Formula, Functional, Remark, Result
interface of InGaAs (In content 12.5%) with In0.125Al0.875As0.6875P0.3125 grown on GaAs(110), ML-HSE06 + SOC, this method failed a lab check, conduction band offset (In0.125Al0.875As0.6875P0.3125 relative to In0.125Ga0.875As) 0.18 eV
interface of AlGaSb (Al content 62.5%) with Al0.9375Ga0.0625P0.25Sb0.75 grown on Zn0.375Cd0.625Se(001), ML-HSE06 + SOC, this method failed a lab check, conduction band offset (Al0.9375Ga0.0625P0.25Sb0.75 relative to Al0.625Ga0.375Sb) -0.13 eV
interface of InGaP (In content 50%) with InGaAs (In content 25%) grown on ZnTe(001), ML-HSE06 + SOC, this method failed a lab check, conduction band offset (In0.25Ga0.75As relative to In0.5Ga0.5P) -0.43 eV
GaAs0.25Sb0.75/InP on GaSb(001), ML-HSE06 + SOC, this method failed a lab check, conduction band offset (InP relative to GaAs0.25Sb0.75) -0.12 eV
In0.1875Ga0.8125As/AlAs0.9375P0.0625 on In0.625Al0.375As(001), ML-HSE06 + SOC, this method failed a lab check, conduction band offset (AlAs0.9375P0.0625 relative to In0.1875Ga0.8125As) 0.53 eV
In0.8125Ga0.1875As0.6875P0.3125/ZnSe on Si0.25Ge0.75(001), ML-HSE06 + SOC, this method failed a lab check, conduction band offset (ZnSe relative to In0.8125Ga0.1875As0.6875P0.3125) 0.56 eV
Zn0.6875Cd0.3125S0.8125Te0.1875/MgS on InAs(001), ML-HSE06 + SOC, this method failed a lab check, conduction band offset (MgS relative to Zn0.6875Cd0.3125S0.8125Te0.1875) 0.96 eV
interface of In0.1875Al0.125Ga0.6875As0.9375P0.0625 with GaAs grown on GaAs(001), ML-HSE06 + SOC, this method failed a lab check, conduction band offset (GaAs relative to In0.1875Al0.125Ga0.6875As0.9375P0.0625) 0.04 eV
interface of AlAsSb (Sb content 93.75%) with InGaP (In content 62.5%) grown on InP(110), ML-HSE06 + SOC, this method failed a lab check, conduction band offset (In0.625Ga0.375P relative to AlAs0.0625Sb0.9375) -0.47 eV
interface of AlAsSb (Sb content 18.75%) with AlAs grown on GaAs0.375P0.625(110), ML-HSE06 + SOC, this method failed a lab check, conduction band offset (AlAs relative to AlAs0.8125Sb0.1875) 0.15 eV
In0.4375Al0.5625As/InAs0.25P0.75 on GaAs(001), ML-HSE06 + SOC, this method failed a lab check, conduction band offset (InAs0.25P0.75 relative to In0.4375Al0.5625As) -0.47 eV
interface of SiGe (Ge content 15.625%) with SiGe (Ge content 81.25%) grown on Si0.75Ge0.25(001), ML-HSE06 + SOC, this method failed a lab check, conduction band offset (Si0.1875Ge0.8125 relative to Si0.84375Ge0.15625) 0.34 eV